Rough figures, taken from calculations and perturbed at random.

Note that the approximate r²SCAN+rVV10 with HSE06 band edges EF − Ev at the interface for Pm-3m FeCo(110) on R3m MoS2(0001) (remark: this method failed a lab check: a barrier's change between two metals on one substrate) is 0.92 eV.
In this work, the ε(+2/0) − Ev for P_Si-Hᵢ in 4H-silicon carbide at the approximate DFT-r2SCAN level is 0.7 eV.
This section concerns Be_Si-P_C in 4H-silicon carbide (P6₃mc, No. 186), whose pairing energy (Fermi energy at the conduction band edge, energy released on pairing) in approximate DFT-HSE06 is about 2.0 eV.
For GaSe on antimonene (remark: this method failed a lab check: barrier for holes), the valence-band edge of the bottom layer above that of the top layer at the approximate r²SCAN+rVV10 with HSE06 band edges level of theory is 1.5 eV.
Within the approximate DFT-HSE06 approximation, the pairing energy (Fermi energy at mid-gap, energy released on pairing) for B_Si-Ti_Hf in hafnon (hafnium orthosilicate) takes the value about 0.58 eV.
For Au migration by the interstitial mechanism in SnO2 (P42/mnm, rutile, charge +1), the approximate DFT-r2SCAN 3D migration energy Em (upper bound) is about 1.1 eV.
Entry for Na_Cd-Na_Cd in zinc-blende cadmium telluride (F-43m, No. 216) (remark: a lower state of Na_Cd–Na_Cd(0) may be missing): approximate DFT-HSE06 pairing energy (neutral pair from neutral constituents, energy released on pairing) = 0.89 eV.
Based on approximate r²SCAN with HSE06 band edges, the EF − Ev at the interface for the Si(110)–Ru₂Si interface, with interfacial In (remark: this method failed its lab check) is estimated at 0.63 eV.
In approximate DFT-r2SCAN, the ΔE relative to the closest pair (lowest found, q = +2, d = 4.34 Å) associated with F_O-P_Si in hafnon (hafnium orthosilicate) is about -1.16 eV.
The value we adopt for the approximate r²SCAN+rVV10 with HSE06 band edges conduction-band edge of the film above that of the substrate of the Y₂SiO₅(11-1) [C2/c]/BaCu₂S₂(001) [Pnma] interface is 0.86 eV.
Going by approximate r²SCAN (VASP, relaxed), the ΔE_seg (bulk reference) for S for Si in plane 5 (site 1, with 1 Ge and 3 Si as neighbours) at a contact of amorphous Ti0.62(Si,Ge)0.38 on Si0.5Ge0.5, sample 3 should be about -1.00 eV.
For Be_Ga-Cu_Ga in zinc-blende gallium(III) arsenide (F-43m, No. 216), approximate DFT-HSE06 gives the Ec − ε(0/-1) as about 0.41 eV.
We consider diffusion of the Ag_Al-Va_Al complex in aluminum (Al) (Fm-3m, No. 225, fcc), for which the approximate DFT-r2SCAN activation energy for diffusion is 1.1 eV.
The Ec − ε(0/-1) that approximate DFT-HSE06 assigns to Ca on La's site next to a vacancy of O in rhombohedral LaAlO3 (R-3c) is about 1.67 eV.
Note on C_O-Li_Ga in monoclinic gallia (remark: C_O–Li_Ga(+4) has rearranged away from the named sites): pairing energy ((C_O-Li_Ga)•••• formed from C_O•••• + Li_Ga×, energy released on pairing) with approximate DFT-HSE06 is 7.04 eV.
